crystal, symmetry, system, method, remark, result
"amorphous zirconium-iron-niobium (79 at.% Zr, 11 at.% Fe and 10 at.% Nb)", -, -, ML-r²SCAN, a learned potential made the glass, ΔE_f 0.1 eV atom⁻¹
AgCd2InO2S2, Cm, "neutral vacant O site (Va_O), oxygen-rich environment", ML-r²SCAN+rVV10, -, defect formation energy 2.4 eV
ZnIn2TeO3, P1, Mn on Zn's site, ML-r²SCAN+rVV10 with HSE06 band edges, further charges may be stable, (+/0) defect level above the top of the valence band 0.5 eV
copper zinc tantalum oxide Cu3Zn2TaO6, C2/m, (010) surface, ML-r²SCAN, -, ionization potential 4.7 eV
titanium sulfide Ti2S5, Pbcn, -, ML-r²SCAN, -, shear modulus 34 GPa
K6LiMg4YSb2As4, C222, -, ML-r²SCAN+rVV10, -, ΔE_f -0.8 eV atom⁻¹
CsTl3Se2, C2/m, -, ML-r²SCAN, -, conduction-band effective mass 0.5 m_0
amorphous Ge41Sb33Se26, -, -, ML-r²SCAN with HSE06's shift, a learned potential made the glass; this method failed a lab check, predicted Tauc gap energy E_T 0.3 eV